orthorhombic Dy2InSe (dysprosium indium selenide) in Cmcm, neutral vacant In site, indium chemical potential at its upper limit; ML-DFT (r2SCAN); E_form 2.3 eV
orthorhombic intermetallic Ti4RhGa3 in Pmm2; ML-DFT (r2SCAN); shear modulus G 59 GPa
(104)-oriented orthorhombic Fe3Sb4Ga surface in Pmmm; ML-DFT (r2SCAN); r2SCAN-calculated nitrogen adsorption energy ΔE_N 0.6 eV
monoclinic GeNb2O6 in C2/c, Zr incorporated on the Nb sublattice; an ML model of the study of a defect (r²SCAN, against HSE06's band edges) (remark: further charges may be stable); energy of formation of the defect with the Fermi energy at the gap centre, in the growth limit that favours it 0.3 eV
c-BN(001) with a Nb3In overlayer; ML-r²SCAN with HSE06 band edges (remark: this method failed a lab check); electron Schottky barrier 3.4 eV
Ge0.36Te0.1Se0.35S0.19 glass; ML-r²SCAN+rVV10 (remark: a learned potential made the glass); elastic modulus (E) 20 GPa
Sr4GaSbO8 in Cmmm, Ga and Sb on each other's sites, charge: 0; ML-DFT (r2SCAN); energy cost of swapping two nearby atoms 0.6 eV
monoclinic intermetallic ScY8Ga2 in C2/m; ML-DFT (r2SCAN); estimated E_gap 0.0 eV
silicon scandium oxynitride glass (Sc/(Si+Sc) = 0.32, N/(N+O) = 0.4); an ML model of a learned potential; density ρ 3.0 g/cm^3
rhombohedral yttrium aluminum borate in R32; ML-DFT (r2SCAN) (remark: without LO-TO splitting); highest phonon wavenumber at q = 0 (without LO–TO splitting) 1353 cm-1
GaCo2Sb3O9 in Pnma, O migration by the vacancy mechanism, charge: -2, path: the easiest; ML-r²SCAN on a learned potential's paths; activation barrier for hopping 0.6 eV
P4/mmm TiAl(101) on C2/c GdNbO4(22-1); ML-r²SCAN+rVV10 (remark: this method failed a lab check); W_sep 1.9 J/m2
Pm-3n W(100) on I222 Ag2BaSnS4(100); ML-r²SCAN+rVV10 with HSE06 band edges (remark: this method failed a lab check); electron Schottky barrier 1.0 eV
monoclinic CoTl2Se4 (cobalt thallium selenide) in C2/c; ML-GW (G₀W₀@HSE06); estimated E_gap 0.6 eV
Ag0.5K0.5NbO3/SrSnO3 heterojunction on a (001) Ba0.5Sr0.5HfO3 substrate; an ML model of a dielectric-dependent hybrid+SOC (remark: this method failed a lab check); conduction band discontinuity ΔEc (positive if higher in SrSnO3) 0.5 eV
film of orthorhombic Y3TaO7(100) on cubic InSb(110); ML-r²SCAN+rVV10 (remark: this method failed a lab check); W_sep 0.7 J/m2